Estimated by a model fitted to DFT

Compound; Method; Remark; Work of separation [J/m²]
CuZn(110) on Mo5Si3(101) (W5Si3 structure); ML-predicted r2SCAN+rVV10; this method has passed no lab check, and failed one on pairs that react; 3.14
Pnnm FeP2(001) on R-3m RbYS2(10-14); ML-predicted r2SCAN+rVV10; -; 0.74
ZrSi2(001) with an Ag3Sn(001) overlayer; ML-predicted r2SCAN+rVV10; -; 1.7
Fd-3m Bi2Ir2O7(100) on Fd-3m C(110); ML-predicted r2SCAN+rVV10; this method failed a lab check: work of separation; 1.94
BaPbO3(121) with a rhombohedral Al2O3(0001) overlayer; ML-predicted r2SCAN+rVV10; -; 1.54
NdPdBi(110) with a LaYO3(100) overlayer; ML-predicted r2SCAN+rVV10; -; 1.33
Cmcm VB(001) on P-62m SrAs(10-10); ML-predicted r2SCAN+rVV10; this method failed a lab check: work of separation; 2.19
Pm-3m LuMg(100) on Fd-3m LaRh2(110); ML-predicted r2SCAN+rVV10; -; 4